Estimates, from a fitted model

# ML-estimated highest zone-centre phonon frequency [cm⁻¹]
Rb2Ga2Sb3: 230
titanium diarsenide: 310
RbClF₆ (R-3): 670
TlTe₂B: 710
SiC₀.₉₉N₀.₀₁: 880
Na6Sr3Zn6As8: 230
Hf₅C₁₉O₁₉: 2100
LaBi₀.₁₂AgSb₁.₈₈: 150